Rough figures, taken from calculations and perturbed at random.

For a Σ5 twist (100) grain boundary in Cu with its roomy atom taken out, we find the approximate r²SCAN (Ansatz, on a learned potential's structure, coarse mesh) grain boundary segregation energy per defect to be -0.8 eV.
As for W migration by the interstitial mechanism in Si (Fd-3m, diamond-cubic, charge +1, unpaired electrons: 1) (remark: If the spin changes on the way, to 3 unpaired electrons, the barrier in r2SCAN could be as low as 2.05 eV; If the spin changes on the way, to 3 unpaired electrons, the barrier in HSE06 could be as low as 1.92 eV), the three-dimensional migration energy with approximate r²SCAN comes out at about 1.84 eV.
The approximate r²SCAN functional places the relative energy E_rel at the phosphorus site in the 1st atomic plane of In0.5Ga0.5P (main interface site taken as zero) for S in place of P at the interface of In0.5Al0.5P on In0.5Ga0.5P(001) (1.55×10¹⁴ per cm²) at about 0.0 eV.
Property: band offset shift (In0.5Al0.5As − InP); system: B substituting for Al or In at the In0.5Al0.5As/InP(001) interface (1.43×10¹⁴ atoms/cm²); approximate r²SCAN value: 0.00 eV.
Evaluating the segregation energy from bulk Si0.5Ge0.5 for substitutional Al on Ge or Si sites at the Si0.5Ge0.5/Ge(001) interface (1.55×10¹⁴ atoms/cm²) (remark: the alloy is an ordered stand-in) with approximate HSE gives -0.2 eV.
The entry for H_i migration in bixbyite Y2O3 (singly negative) (remark: The lowest form's or the saddle's largest moves, in the smaller cell and then in HSE06, add up to over 0.8 Å, so HSE06's value is less sure) records the approximate HSE three-dimensional migration energy as about 1.5 eV.
System: the F interstitial neighboring C at the O position in monoclinic HfO2 (P2_1/c) (remark: C_O–F_i can rearrange into a lower defect; the host may rearrange around F_i(0); F_i can rearrange into a lower defect); functional: approximate HSE; binding energy Eb (positive if bound) for neutral pair from neutral constituents: 4.20 eV.
For Al_i migration in orthorhombic YF3 (triply positive), the Em along [0 1 0] expected from approximate r²SCAN is 2.65 eV.
For the valence band offset (In0.5625Al0.4375As0.1875Sb0.8125 relative to GaSb) for the In0.5625Al0.4375As0.1875Sb0.8125/GaSb heterojunction, coherently strained to (001)-oriented GaSb, the approximate HSE06 + spin-orbit coupling value is -0.23 eV.
Checked the approximate r²SCAN energy of an interstitial in bulk Si0.5Ge0.5 relative to the main interface site for Li as an interstitial at the interface of Si0.5Ge0.5 on Si(111) (1.95×10¹⁴ per cm²) (remark: the alloy is an ordered stand-in) and got about 0.0 eV.
